Surrogate-model predictions

silicon carbide (SiC) [#186], Vac_C-mediated S_C diffusion, 4H, 2- charge state
functional: estimated r²SCAN
migration barrier: 3.99 eV